Machine-learning estimates, not calculations

ML-estimated HSE06 gives the carbon–lanthanum complex (C_S–La_Mo) in 2H-MoS₂ (P6₃/mmc, No. 194) (remark: shallow levels aren't counted) a (−1/0) acceptor level above the valence band of 0.61 eV.

ML-predicted HSE06 predicts that the indium–niobium complex (In_Si–Nb_Si) in HfSiO₄ (I4₁/amd, No. 141) (remark: shallow levels aren't counted) has a (−2/−1) double acceptor level above the valence band of 5.8 eV.

ML-HSE06 predicts that the carbon–gallium complex (C_Al–Ga_O) in α-Al₂O₃ (R3̄c, No. 167) (remark: shallow levels aren't counted) has a (−5/−4) transition level above the valence band of 7.33 eV.

surrogate HSE06 gives the bismuth–oxygen complex (Bi_C–O_C) in cubic diamond (C) (remark: shallow levels aren't counted) a (−2/−1) double acceptor level above the valence band of 5.01 eV.

estimated HSE06 predicts that the strontium–yttrium complex (Sr_Al–Y_Al) in AlN (remark: shallow levels aren't counted) has a (0/+1) donor level above the valence band of 0.78 eV.

estimated HSE06 gives the nickel–tantalum complex (Ni_Hf–Ta_Hf) in polar orthorhombic HfO₂ (Pca2₁, No. 29) (remark: shallow levels aren't counted) a (−6/−5) transition level above the valence band of 5.67 eV.

ML-estimated HSE06 gives the aluminum–zirconium complex (Al_Zr–Zr_O) in monoclinic ZrO₂ (remark: shallow levels aren't counted) a (−1/0) acceptor level above the valence band of 4.13 eV.

ML-predicted HSE06 gives the arsenic–hafnium complex (As_Zn–Hf_Zn) in ZnO (remark: shallow levels aren't counted) a (+2/+3) triple donor level above the valence band of 2.04 eV.

estimated HSE06 predicts that the manganese–selenium complex (Mn_Si–Se_N) in β-Si₃N₄ (P6₃/m, No. 176) (remark: shallow levels aren't counted) has a (−2/−1) double acceptor level above the valence band of 5.45 eV.

ML-predicted HSE06 predicts that Ti on B's site next to interstitial N in cubic BAs (F-43m) (remark: shallow levels aren't counted) has a (−1/0) acceptor level above the valence band of 1.7 eV.

estimated HSE06 predicts that Ba on Al's site next to Nb on Al's site in zinc-blende AlAs (F-43m) (remark: shallow levels aren't counted) has a (0/+1) donor level above the valence band of 0.94 eV.

estimated HSE06 gives Ba on Si's site next to P on Si's site in diamond cubic Si (Fd-3m) (remark: shallow levels aren't counted) a (−1/0) acceptor level above the valence band of 0.77 eV.

surrogate HSE06 gives the silver–sodium complex (Ag_Zn–Naᵢ) in InGaZnO₄ (P2/m, No. 10) (an ordered alloy) (remark: shallow levels aren't counted) a (0/+1) donor level above the valence band of 0.56 eV.

ML-estimated HSE06 predicts that Li on Zn's site next to a vacancy of Te in ZnTe (F-43m) (remark: shallow levels aren't counted) has a (−1/+1) transition level above the valence band of 1.31 eV.

ML-predicted HSE06 predicts that the carbon–titanium complex (C_La–Ti_Al) in rhombohedral perovskite LaAlO₃ (remark: shallow levels aren't counted) has a (0/+2) transition level above the valence band of 3.28 eV.

estimated HSE06 gives C on O's site next to P on Ga's site in beta-Ga2O3 (C2/m) (remark: shallow levels aren't counted) a (0/+1) donor level above the valence band of 2.87 eV.

estimated HSE06 gives the strontium–strontium complex (Sr_Zr–Sr_Zr) in HfZrO₄ (Pc, No. 7) (an ordered alloy) (remark: shallow levels aren't counted) a (−2/0) transition level above the valence band of 1.42 eV.

ML-estimated HSE06 predicts that the gallium–hafnium complex (Ga_Sn–Hf_Sn) in rutile SnO₂ (P4₂/mnm, No. 136) (remark: shallow levels aren't counted) has a (−1/0) acceptor level above the valence band of 0.83 eV.

surrogate HSE06 gives the germanium–chlorine complex (Ge_La–Clᵢ) in A-La₂O₃ (remark: shallow levels aren't counted) a (+3/+4) transition level above the valence band of 0.33 eV.

ML-HSE06 predicts that the gallium–niobium complex (Ga_Si–Nb_Si) in quartz (SiO₂) (P3₂21, No. 154) (remark: shallow levels aren't counted) has a (−2/−1) double acceptor level above the valence band of 6.96 eV.

ML-HSE06 predicts that the gallium–phosphorus complex (Ga_As–P_As) in GaAs (remark: shallow levels aren't counted) has a (−1/0) acceptor level above the valence band of 0.53 eV.

surrogate HSE06 gives the boron–yttrium complex (B_N–Y_B) in hexagonal BN (remark: shallow levels aren't counted) a (+2/+3) triple donor level above the valence band of 0.5 eV.

ML-estimated HSE06 predicts that the arsenic–gallium complex (As_Se–Ga_W) in 2H-WSe₂ (remark: shallow levels aren't counted) has a (−2/−1) double acceptor level above the valence band of 0.7 eV.

ML-estimated HSE06 predicts that C on O's site next to N on O's site in alpha-quartz GeO2 (P3121) (remark: shallow levels aren't counted) has a (−1/0) acceptor level above the valence band of 4.31 eV.

ML-predicted HSE06 predicts that the magnesium–tungsten complex (Mg_W–W_S) in 2H-WS₂ (P6₃/mmc, No. 194) (remark: shallow levels aren't counted) has a (−1/0) acceptor level above the valence band of 0.56 eV.

ML-estimated HSE06 gives the potassium–beryllium complex (K_Ga–Beᵢ) in GaP (remark: shallow levels aren't counted) a (−2/0) transition level above the valence band of 2.18 eV.

ML-estimated HSE06 predicts that the manganese–phosphorus complex (Mn_Ga–P_N) in GaN (remark: shallow levels aren't counted) has a (0/+1) donor level above the valence band of 1.03 eV.

ML-HSE06 gives Ca on In's site next to interstitial O in bixbyite In2O3 (Ia-3) (remark: shallow levels aren't counted) a (−1/0) acceptor level above the valence band of 1.66 eV.

ML-predicted HSE06 predicts that Al on Si's site next to Mo on Si's site in ZrSiO4 (I41/amd) (remark: shallow levels aren't counted) has a (−2/−1) double acceptor level above the valence band of 5.87 eV.

ML-estimated HSE06 gives the antimony–lithium complex (Sb_Ge–Liᵢ) in Ge (remark: shallow levels aren't counted) a (0/+2) transition level above the valence band of 0.64 eV.

ML-estimated HSE06 predicts that the carbon–iron complex (Cᵢ–Feᵢ) in Si₂N₂O (Cmc2₁, No. 36) (remark: shallow levels aren't counted) has a (0/+1) donor level above the valence band of 2.85 eV.

estimated HSE06 predicts that the indium–chromium complex (In_Ce–Crᵢ) in cubic CeO₂ (remark: shallow levels aren't counted) has a (+2/+3) triple donor level above the valence band of 1.59 eV.